Task: estimate the ML-r²SCAN+rVV10 result for C6H8F5OS (P-1, #2).
Answer: conduction-band effective mass 4.8 m_0

Q: What does ML-r²SCAN+U give for Am2Zr4VO12 (I-42d)?
A: The conduction-band effective mass is 11.0 m_0.

Task: estimate the ML-DFT-r2SCAN result for Zn7HfPO4N5 (Cc).
Answer: conduction-band effective mass 0.32 m_0

Q: What does ML-r²SCAN+rVV10 give for TeS2O8 (C2/m, #12)?
A: The conduction-band effective mass is 0.98 m_0.

Task: estimate the ML-r²SCAN+U result for LaMnTeO6 (Cc, #9).
Answer: conduction-band effective mass 5.9 m_0

Q: What does ML-DFT-r2SCAN give for Rb2ReH9 (P-3m1)?
A: The conduction-band effective mass is 2.44 m_0.

Task: estimate the ML-DFT-r2SCAN result for Sr3BiAuO6 (P21/c, #14).
Answer: conduction-band effective mass 1.53 m_0

Q: What does ML-r²SCAN+rVV10 give for NaGaHfBr6 (P-31c)?
A: The conduction-band effective mass is 2.34 m_0.

Q: What does ML-r²SCAN+rVV10 give for SnSe (I4/m, #87)?
A: The conduction-band effective mass is 0.36 m_0.

Task: estimate the ML-DFT-r2SCAN result for La3Ga2CrO9 (C2, #5).
Answer: conduction-band effective mass 1.58 m_0

Q: What does ML-DFT-r2SCAN give for Li2SrPH (Cmcm, #63)?
A: The conduction-band effective mass is 0.54 m_0.

Task: estimate the ML-r²SCAN+U result for CrTe2Si6·2H2O (Pnma, #62).
Answer: conduction-band effective mass 1.20 m_0